ML-DFT-r2SCAN gives cubic ScAgGe (F-43m) (temperature: 300 K) a coherence contribution to lattice thermal conductivity in percent of 0.8.
ML-DFT-r2SCAN predicts that orthorhombic CuSON (Pmc2₁) (temperature: 300 K) has a coherence contribution to lattice thermal conductivity in percent of 11.9.
ML-DFT-r2SCAN predicts that monoclinic K₃VO(CO₃)(O₂)₂ (Cm) (temperature: 300 K) has a coherence contribution to lattice thermal conductivity in percent of 28.8.
ML-DFT-r2SCAN gives monoclinic Be₂Ge₂Sb₃P (C2) (temperature: 300 K) a coherence contribution to lattice thermal conductivity in percent of 0.0.
ML-r²SCAN+U gives orthorhombic Cu₅Ni₃Ge₄Pd₃O₂₂ (Imma) (temperature: 300 K) a coherence contribution to lattice thermal conductivity in percent of 5.0.
ML-DFT-r2SCAN predicts that monoclinic Ag₂HgSiO₂S₂ (C2) (temperature: 300 K) has a coherence contribution to lattice thermal conductivity in percent of 34.8.
ML-DFT-r2SCAN gives monoclinic MnFe₃Sb₂PdO₁₁ (C2/c) (temperature: 300 K) a coherence contribution to lattice thermal conductivity in percent of 6.8.
ML-DFT-r2SCAN gives orthorhombic ErRhO₃ (Pnma) (temperature: 300 K) a coherence contribution to lattice thermal conductivity in percent of 7.9.